Machine-learning estimates, not calculations

[ML-estimated HSE06] wurtzite AlN, W_Al-V_Al pair (remark: shallow levels aren't counted): transition level below conduction band (-1/-2) = 1.83 eV
[ML-HSE06] m-HfO2, Cr_i-O_i pair (remark: shallow levels aren't counted): CBM-referenced depth of ε(+1/0) = 3.13 eV